ML estimates for real and hypothetical materials:

According to ML-r2SCAN meta-GGA, Se dissolved in Cu at 500 K has an intergranular segregation free energy of -0.83 eV.

At the ML-r2SCAN meta-GGA level, Mn dissolved in Al at 750 K shows an intergranular segregation free energy of -0.09 eV.

According to ML-r2SCAN meta-GGA, Au in Al at 900 K has an intergranular segregation free energy of -0.43 eV.

According to ML-r2SCAN meta-GGA, Hg dissolved in Cu at 400 K has an intergranular segregation free energy of -0.55 eV.

According to ML-r2SCAN meta-GGA, Ir dissolved in Pd at 600 K has an intergranular segregation free energy of -0.14 eV.

At the ML-r2SCAN meta-GGA level, Al dissolved in Ta at 850 K shows an intergranular segregation free energy of -0.62 eV.

According to ML-r2SCAN meta-GGA, Sn dissolved in Al at 550 K has an intergranular segregation free energy of -0.67 eV.

At the ML-r2SCAN meta-GGA level, Co in hcp Co at 500 K shows an intergranular segregation free energy of -0.10 eV.

According to ML-r2SCAN meta-GGA, Cr dissolved in Cu at 450 K has an intergranular segregation free energy of -0.31 eV.

At the ML-r2SCAN meta-GGA level, Fe dissolved in Al at 750 K shows an intergranular segregation free energy of -0.35 eV.

At the ML-r2SCAN meta-GGA level, C dissolved in Al at 800 K shows an intergranular segregation free energy of -0.45 eV.

According to ML-r2SCAN meta-GGA, V dissolved in Mo at 450 K has an intergranular segregation free energy of -0.03 eV.